Estimates, from a fitted model

For each compound: ML-estimated formation enthalpy [eV/atom]; ML-estimated polycrystalline bulk modulus [GPa]; ML-estimated Young's modulus [gigapascals]; ML-estimated linear coefficient of thermal expansion [×10⁻⁶ K⁻¹]; ML-estimated melting point T_m [K]
Fd-3m Pr2Ti2O7 | -3.62, 183, 234, 10.5, 2024
Er3Y5 | -0.08, 42.5, 64, 10.1, 1653
O15Rb3Re3Yb2 | -2.41, 44.1, 59, 14.8, 1321
Cd3TeO6 (cadmium orthotellurate) | -1.39, 138, 117, 9.9, 1640
CuGe7 | 0.06, 71, 90, 13.0, 613
CaPbO3 | -1.99, 130, 144, 11.2, 1709
P21/c CsAuBr4 | -0.88, 10.7, 12.3, 37.4, 562
OsCl3 (osmium trichloride) | -0.58, 20.8, 30.4, 23.7, 589
Cs6P4O9 | -2.21, 22.3, 28.3, 26.0, 922
Cd2La5 | -0.21, 33.3, 43.3, 11.4, 1046
AlCO3 | -2.39, 128, 211, 10.5, 1265
Cu3In3GdO9 | -1.78, 171, 174, 9.5, 1663
TlHPb2F10 | -1.99, 29.7, 31.9, 24.1, 581
MnGa3 | -0.17, 86, 139, 18.0, 950
C2/c CsSmC2O6 | -2.39, 49.8, 55, 20.1, 1224
Co4C3 | 0.14, 245, 252, 10.1, 1369
SnRb3Br5 | -1.60, 11.4, 15.0, 35.7, 753
PdIn4 | -0.30, 62, 62, 18.7, 616
YKH4 | -0.50, 28.2, 48.3, 21.7, 1008
RbPO2 | -2.19, 23.8, 30.7, 29.6, 838
SiFeF6 | -3.07, 32.5, 68, 19.0, 833
Ta3ErTe13 | -0.46, 43.9, 55, 13.8, 1339
Ho2Te3 (holmium(III) telluride) | -1.56, 43.8, 61, 12.2, 1831
Al3Sc0.88Hf0.12 | -0.47, 91, 163, 15.4, 1632
OsKCl5 | -1.09, 12.3, 15.8, 31.1, 534
Cs6ErSc2Br3Cl12 | -2.38, 16.3, 22.7, 29.0, 980
AgZrF5 | -3.17, 47.7, 39.3, 17.4, 826
Al3Rb2 | -0.07, 24.5, 32.2, 28.0, 827
KC3 | 0.11, 26.6, 31.8, 25.8, 1054
Mg10Te7 | -0.79, 38.6, 44.6, 17.4, 1294
KTe5Ag9 | -0.23, 43.8, 31.8, 24.9, 1099